Estimates, from a fitted model

For each compound: ML-estimated band gap [electron-volts]; ML-estimated formation enthalpy [eV per atom]
Hg3Na2O4: 2.37 -0.88
KIn0.84Sn0.16O2: 3.69 -1.87
Lu2Te2.97S0.03: 1.10 -1.47
AsBaS3: 2.76 -1.19
SrAs: 0.71 -1.20
CaErTe3Cu: 1.28 -1.28
SrMgGeSe4: 2.41 -1.24
Cs0.08K0.92InTe2O6 (Pnma): 3.99 -1.52